Values estimated by a neural network for real and hypothetical materials:

ML-r2SCAN meta-GGA predicts that Sr2Ca2GeN4 (P21/c) (remark: without LO-TO splitting) has an ω_max(Γ) of 669 cm^-1. ML-r2SCAN meta-GGA gives KNbMo2Si6N12 (No. 193) a high-frequency relative permittivity of 5.8. ML-r²SCAN+rVV10 gives Cr(110) on NaTaO3(001) (orthorhombic perovskite structure) (remark: this method failed a lab check) an interfacial cleavage energy of 1.9 J/m^2. ML-r²SCAN+rVV10 predicts that AgSnBi2 (No. 129) has a plasma energy of 6.4 eV. ML-r2SCAN meta-GGA gives Ga43Si6Te51 glass (remark: a learned potential made the glass) a dielectric constant κ (static) of 15. ML-r2SCAN meta-GGA predicts that Ca4TeSe3 (No. 166) has a B0 of 49 GPa. ML-r²SCAN+rVV10 gives ScNbO4 (110) (P2/c) on B6P (10-11) (R-3m) (remark: this method failed a lab check) a work of separation (WoS) of 2.0 J/m^2. ML-r2SCAN meta-GGA predicts that the (201) surface of Cs2Rb(CO3)2 (C2/m) has a work function of 4.6 eV. ML-r2SCAN meta-GGA predicts that Cs3Ir2O2F9 (No. 174) has an effective mass of a hole (m*h) of 35 m0. ML-r2SCAN meta-GGA predicts that Sn3O4 (No. 10) has a formation energy per atom of -1.6 eV atom⁻¹. ML-r2SCAN meta-GGA predicts that SrCrO4 (No. 63) has an electron band mass of 2.4 m0. ML-r2SCAN meta-GGA predicts that Ti0.51La0.28Ge0.21O1.86 glass (remark: a learned potential made the glass) has a dielectric constant κ (static) of 21. ML-r²SCAN and HSE06 gives Eu7Br2F12 (No. 174) an εs of 10. ML-r²SCAN+rVV10 predicts that K2NaGaBi2 (No. 4) has an electron band mass of 0.10 m0. ML-r²SCAN+rVV10 gives RbBaHgSb (No. 129) (remark: without LO-TO splitting) an ω_max(Γ) of 121 cm^-1. ML-r²SCAN+U gives Ca2Po3O8 (No. 12) an effective mass of a hole (m*h) of 2.5 m0.